Estimates, from a fitted model

# ML-estimated a-axis lattice constant [nm]; ML-estimated heat of formation [eV/atom]
Al5B2O6 [P-62m] 0.730 -2.65
Au0.4Pd0.6Te2 [P-3m1] 0.4110 -0.21
ScEu3As5 [P63/mcm] 0.971 -1.25
Sr3Fe2P6H6O18 [R-3] 0.945 -2.21
K24Si136 [Fd-3m] 1.247 -0.09
ZnIBr [P4/nmm] 0.5068 -0.94
CaHgP [F-43m] 0.6058 -0.73
Mn2Ir4Lu [P4_2/mnm] 0.780 -0.48